amorphous SiO₂–HfO₂ dielectric stack incorporating a layer of Yb–Eu–O with cation fractions of 75% Yb and 25% Eu by ML-r²SCAN (remark: a learned potential made the glass; this method failed a lab check; the HfO2 is largely crystalline) -> V_th shift -0.30 V
amorphous SiO₂–HfO₂ dielectric stack incorporating a layer of Dy–B–O with cation fractions of 75% Dy and 25% B by ML-r²SCAN (remark: a learned potential made the glass; this method failed a lab check; the HfO2 is largely crystalline) -> V_th shift -0.31 V
amorphous SiO₂–HfO₂ dielectric stack incorporating a layer of Na–Nb–O with cation fractions of 75% Na and 25% Nb by ML-r²SCAN (remark: a learned potential made the glass; this method failed a lab check; the HfO2 is largely crystalline) -> V_th shift -1.37 V
amorphous SiO₂–HfO₂ dielectric stack incorporating a layer of Ra–Li–O with cation fractions of 75% Ra and 25% Li by ML-r²SCAN (remark: a learned potential made the glass; this method failed a lab check; the HfO2 is largely crystalline) -> V_th shift -1.18 V
amorphous SiO₂–HfO₂ dielectric stack incorporating a layer of Ce–In–O with cation fractions of 50% Ce and 50% In by ML-r²SCAN (remark: a learned potential made the glass; this method failed a lab check; the HfO2 is largely crystalline) -> V_th shift -0.34 V
amorphous SiO₂–HfO₂ dielectric stack incorporating a layer of Ba–V–O with cation fractions of 75% Ba and 25% V by ML-r²SCAN (remark: a learned potential made the glass; this method failed a lab check; the HfO2 is largely crystalline) -> V_th shift -1.14 V
a-SiO₂/a-HfO₂ interface with In–Nb oxide interlayer (cation ratio 50:50, total cation dose 10.9×10¹⁴ cm⁻²) by ML-r²SCAN (remark: a learned potential made the glass; this method failed a lab check; the HfO2 is largely crystalline) -> V_th shift -0.14 V
amorphous SiO2/HfO2 with an oxide layer of 50% Al and 50% Pr by ML-r²SCAN (remark: a learned potential made the glass; this method failed a lab check; the HfO2 is largely crystalline) -> V_th shift -0.33 V